Machine-learning estimates, not calculations

Within estimated HSE06, a C atom occupying a Hf site paired with interstitial Be in monoclinic HfO2 is found to have an energy lowering upon pairing, C_Hf(-4) + Be_i(0) → C_Hf–Be_i(-4) of 3.21 eV.

Boron substituting for silicon paired with palladium replacing a carbon atom in zinc-blende SiC was studied in ML-estimated HSE06 (remark: shallow levels aren't counted), where its +1/0 level, VBM-referenced equals 1.12 eV.